Throughout this document, values are a machine-learned model's estimates of what the named functional would produce, not calculations or measurements. Some random noise has been added.

ML-HSE06 | a single H interstitial with a single Br atom replacing Ge as its nearest neighbour in SiGe, ordered as zinc blende (the real alloy is random) | neutral-pair binding energy | about 2.18 eV
The ML-HSE06 functional places the binding energy (separated minus paired, all defects neutral) for a complex of Se at a site normally held by Ge and Ta occupying one Ge site at nearest-neighbour separation in SiGe (F-43m) at about 0.8 eV.
Entry for a film of NiAl(110) on anti-CdI2-type Ta2C(01-12) with B at a coverage of 0.58 ML at the interface (remark: this method has passed no lab check, and failed one on pairs that react): ML-r2SCAN+rVV10 film-substrate work of separation (including relaxation, with the impurity remaining on the surface where it is more stable) = 3.8 J/m2.
The ML-HSE06 pair dissociation energy (energy needed to split the neutral pair into isolated neutral defects) for the nearest-neighbour configuration of substitutional Zn on the Si site and substitutional Zr in silicon is 1.26 eV.
Applied to a vacancy with one In on neighbouring lattice sites in Ge (Fd-3m) with a single Nb interstitial attached (remark: all defects neutral), ML-HSE06 gives the interstitial-to-cluster binding energy as 2.73 eV.
This section concerns an extra Mo atom between lattice sites adjacent to the Mo-on-Si substitution in Si (Fd-3m), whose neutral-state binding energy in ML-HSE06 is 2.2 eV.
Going by ML-r2SCAN, the relaxed separation work for PdCoO2(01-12) (delafossite structure) coated with Pd(111), with an amount of O equivalent to 1/2 ML at the boundary (remark: not checked against measurements) should be 1.0 J/m².
The ML-HSE06 result for the trapping energy (energy released when the neutral cluster binds one more neutral interstitial) of a cluster of two Si substituted next to a vacancy in Ge (Fd-3m) after capturing Cl at an interstitial site is 3.09 eV.
If ML-HSE06 is used for a vacancy decorated with two Ga on adjacent substitutional sites in germanium with one vanadium atom in an interstitial position attached (remark: all defects neutral), the resulting binding energy of the added interstitial is 2.8 eV.
As for a defect pair in SiGe with the Be_Si substitutional defect next to Be on the Ge sublattice (remark: all defects neutral), the pairwise binding energy with ML-HSE06 comes out at 0.6 eV.
Question: For a single Li interstitial placed at the ErSi-on-Ge(001) interface (remark: an idealized interface), what is the best-site segregation energy in ML-r2SCAN? Answer: about -0.69 eV.
For the Ta interstitial and a single Cd atom replacing Ga on neighbouring sites in GaAs (remark: all defects neutral), the defect-pair binding energy expected from ML-HSE06 is 1.85 eV.
For reference, the ML-HSE06 pair binding energy (energy of the isolated neutral defects minus that of the neutral pair) for interstitial N in the first coordination shell of one Sc atom in an interstitial position in Si2N2O is about 4.7 eV.
[ML-r2SCAN] The segregation energy (energy change on moving the dopant from inside the semiconductor to its most stable interface site) for a single Ga atom replacing Ge at the YSi/Ge(110) interface (remark: an idealized interface) is -0.6 eV.
